NaRhN2 (P1) by ML-r2SCAN => second-order elastic constant C66 22.4 GPa
TaAl2VIr2S12 (P-1) by ML-r²SCAN+U => second-order elastic constant C66 24.4 GPa
CrF6 (Pnma, #62) by ML-r²SCAN+rVV10 => second-order elastic constant C66 6.7 GPa
PtCoSc (Imma, #74) by ML-r2SCAN => second-order elastic constant C66 58.2 GPa
RhNiNb (Cmcm, #63) by ML-r2SCAN => second-order elastic constant C66 99.1 GPa
SiSnMoO6 (P42nm, #102) by ML-r²SCAN+U => second-order elastic constant C66 216.2 GPa
NiRu2ZrB (I-42m, #121) by ML-r2SCAN => second-order elastic constant C66 109.6 GPa
Al2ZnAuY (I-4m2, #119) by ML-r2SCAN => second-order elastic constant C66 41.8 GPa
Ge3Pd2Cu (Cmmm) by ML-r2SCAN => second-order elastic constant C66 34.1 GPa
InAg2BS4 (I-4, #82) by ML-r2SCAN => second-order elastic constant C66 25.9 GPa
Mg2SnS5 (Cmmm) by ML-r²SCAN+rVV10 => second-order elastic constant C66 22.4 GPa
Au5PbAg5CuF12 (P-1, #2) by ML-r²SCAN+U => second-order elastic constant C66 16.7 GPa
MgTe2Al (P4/mmm, #123) by ML-r2SCAN => second-order elastic constant C66 35.5 GPa
InDy4Se3 (I4/mmm, #139) by ML-r²SCAN+rVV10 => second-order elastic constant C66 35.4 GPa
SbOF2 (C2/c, #15) by ML-r2SCAN => second-order elastic constant C66 23.0 GPa
HgCaBaP2 (Cmc21, #36) by ML-r²SCAN+rVV10 => second-order elastic constant C66 40.7 GPa